| Crystal | Space group | Case | Theory | Median mean free path of heat-carrying phonons [nm] |
|---|---|---|---|---|
| Rb2Te3 | No. 71 | 300 K | ML-r2SCAN+rVV10 | 9.1 |
| Mn2Li3SbO6 | No. 12 | 300 K | ML-r2SCAN+U | 15.8 |
| W2NdPrN6 | No. 1 | 300 K | ML-r²SCAN | 40 |
| Sr2EuMn2FeH9 | R-3m | at 300 K | ML-r2SCAN+U | 42 |
| As2TeS2 | No. 12 | 300 K | ML-r2SCAN+rVV10 | 10.8 |
| Ga2Mg2Se3S2 | No. 164 | 300 K | ML-r2SCAN+rVV10 | 44 |
| Mn2CaAsN | No. 63 | 300 K | ML-r²SCAN | 30.0 |
| HgFe2P4O14 | No. 2 | 300 K | ML-r²SCAN | 7.9 |
| Zn2CaO3 | No. 128 | 300 K | ML-r²SCAN | 13.4 |
| BaTlAsO4 | No. 11 | 300 K | ML-r2SCAN+rVV10 | 6.7 |
| VTeO5 | Cm | at 300 K | ML-r2SCAN+U | 37 |
| PtRb2Te2 | No. 71 | 300 K | ML-r2SCAN+rVV10 | 19.0 |
| In3CrLa4S12 | No. 62 | 300 K | ML-r²SCAN | 27.3 |
| TlAgO2 | No. 166 | 300 K | ML-r²SCAN | 28.5 |
| K3Na3HfPt2S9 | C2/m | at 300 K | ML-r²SCAN | 19.7 |
| magnesium tin nitride | No. 115 | 300 K | ML-r2SCAN+rVV10 | 238 |
| CdCu(SO4)2 | P-1 | at 300 K | ML-r²SCAN | 7.6 |
| Bi3CrMg2O8 | No. 15 | 300 K | ML-r2SCAN+rVV10 | 41 |
| SnThCl6 | No. 163 | 300 K | ML-r2SCAN+rVV10 | 5.9 |
| Y2TaIr2PtSb3 | I-4m2 | at 300 K | ML-r²SCAN | 57 |
| Ba2Si3O12Te2 | No. 198 | 300 K | ML-r²SCAN | 26.7 |
| Rh3IrSnK4S10 | No. 2 | 300 K | ML-r²SCAN | 24.2 |
| ThTeSe | No. 166 | 300 K | ML-r2SCAN+rVV10 | 46 |
| ThZn8SiP4O22 | P-1 | at 300 K | ML-r²SCAN | 24.9 |